Estimates only: a machine-learned model predicted what each named method would give, and no value below is a calculation or measurement. Some random noise has been added.

ML-predicted r2SCAN predicts the energy of segregation (dopant at the optimal interface site minus dopant in the semiconductor) for As substituting for Si at an interface site in the Co/Si(001) stack (remark: an idealized interface) to be -0.9 eV.
For Al substituting for Si at the junction of alpha-FeSi2 and SiGe(001) (remark: an idealized interface), the bulk-to-interface transfer energy (dopant energy at the best interface site minus that in the semiconductor) at the ML-predicted r2SCAN level of theory is -0.73 eV.
Note that the ML-predicted HSE06 pair stabilization energy (energy saved by combining two neutral defects into a neutral complex) for a complex of the F interstitial and Ni at an interstitial site at nearest-neighbour separation in monoclinic HfO2 is about 4.2 eV.
As for the Ga-on-Si substitution immediately neighbouring Bi on the Si sublattice in SiGe, ordered as zinc blende (the real alloy is random) (remark: all defects neutral), the pair binding energy with ML-predicted HSE06 comes out at 1.24 eV.
With ML-predicted HSE06, the binding energy (separated minus paired, all defects neutral) for θ-Al2O3 with Mo at an interstitial site sitting right next to B on the Al sublattice is about 2.4 eV.
Note that the ML-predicted HSE06 defect binding energy (pair and separate parts all uncharged, positive means bound) for the nearest-neighbour pair of the V_S defect and the Zn-on-Mo substitution in MoS2 (P63/mmc) is 2.2 eV.
At the ML-predicted HSE06 level, the neutral-pair binding energy for a single Ag adatom adjacent to one Ta atom adsorbed on the sheet in monolayer MoS2 is 1.0 eV.
Estimated best-site segregation energy (interface minus semiconductor interior) for interstitial Li at the junction of HfNi2Si2 and Si(001) (remark: an idealized interface) (ML-predicted r2SCAN): about -1.7 eV.
